Estimates, from a fitted model

Columns: ML-estimated energy gap [eV]; ML-estimated coefficient of linear thermal expansion [10⁻⁶/K]; ML-estimated formation enthalpy [eV atom⁻¹]; ML-estimated static dielectric constant
KCd0.97Yb0.03Cl3: 5.01, 27.4, -1.79, 9
CuAl0.6Ga0.4Te2: 1.61, 9.0, -0.42, 11
Zn0.422Ga0.413S0.75Se0.25: 2.99, 8.8, -0.95, 10
BP0.8As0.2: 2.07, 3.4, -0.50, 9
Br5FRb2Sn: 2.97, 39.1, -1.65, 7.7
Sr2La0.9Bi0.1GaO5: 4.41, 11.4, -3.03, 21
GaP0.2Sb0.8: 0.87, 6.6, -0.27, 15
C2CdN2S2: 4.04, 17.8, 0.11, 7.0
Pb0.98Ba0.02TiS3: 0.92, 14.0, -1.10, 51
As2BaLaSe6: 1.54, 15.7, -1.16, 17
Zr0.81S0.04Se1.96: 1.03, 12.6, -1.41, 21
Al4Se7Sn: 2.94, 9.5, -0.95, 13
yttrium(III) telluride: 1.15, 12.0, -1.61, 17
Ba2Sb0.5As1.5S5: 1.97, 17.1, -1.24, 15
Rb0.95Na0.05Br: 6.90, 39.8, -2.01, 4.9
AgHoSiS4: 2.97, 9.7, -1.25, 12